Surrogate-model predictions for known or invented materials (not first-principles results).

crystal	symmetry	method	r2SCAN gap with the coupling [eV]
AsOBr2Cl	C2/m	ML-r²SCAN + spin-orbit coupling	1.69
SrTlGaSe4	Fmm2	ML-r²SCAN + spin-orbit coupling	1.36
C2H2F3NO	P212121	ML-r²SCAN + spin-orbit coupling	5.55
Ca2MgS2I2	I4/mmm	ML-r²SCAN + spin-orbit coupling	3.07
Rb2AsCl5	P21/c	ML-r²SCAN + spin-orbit coupling	3.62
NaCaAs	Pnma	ML-r²SCAN + spin-orbit coupling	1.82
Ta2CdW3Se9S3	P1	ML-r²SCAN + spin-orbit coupling	0.48
Zr2WO4(PO4)2	Pbcn	ML-r²SCAN + spin-orbit coupling	4.19
Mn4H18F6Hg3N2O2S2	P-1	ML-r²SCAN + spin-orbit coupling	1.64
KLaCl4	P2/c	ML-r²SCAN + spin-orbit coupling	4.86
Rb2Tl2SnCl6	C2/m	ML-r²SCAN + spin-orbit coupling	2.88
Tl4PaS4	C2/m	ML-r²SCAN + spin-orbit coupling	0.36
MgSc2Ga21Rh7S46	Cc	ML-r²SCAN + spin-orbit coupling	1.19
KMoTaO6	Ima2	ML-r²SCAN + spin-orbit coupling	3.32
Cs2TlPb2Cl7	R3m	ML-r²SCAN + spin-orbit coupling	1.95
Rb2NaYCl6	P21/c	ML-r²SCAN + spin-orbit coupling	5.83
SrCeAs2	R-3m	ML-r²SCAN + spin-orbit coupling	0.66
CsKU2P2O10	P-3m1	ML-r²SCAN + spin-orbit coupling	1.27
RbNa2KH4	Cmcm	ML-r²SCAN + spin-orbit coupling	3.79
Hg2BN2F	Pnma	ML-r²SCAN + spin-orbit coupling	1.88
YAgW2O8	P-1	ML-r²SCAN + spin-orbit coupling	1.91
Ba12Co3GeS16	I422	ML-r²SCAN + spin-orbit coupling	0.56
KLaO2	R-3m	ML-r²SCAN + spin-orbit coupling	4.20
Cs3IBr2	P-3m1	ML-r²SCAN + spin-orbit coupling	4.24